Machine-learning estimates, not calculations

Task: estimate the ML-HSE06 result for substitutional Cd on the Hf site directly beside Ta substituting for Hf in HfO2 (Pca21) (remark: shallow levels aren't counted).
Answer: transition level above valence band (-1/-2) 5.03 eV

Task: estimate the ML-HSE06 result for Fe on the Al sublattice and the Cu_i defect side by side in α-Al2O3 (remark: shallow levels aren't counted).
Answer: +3/+2 level relative to the VBM 0.57 eV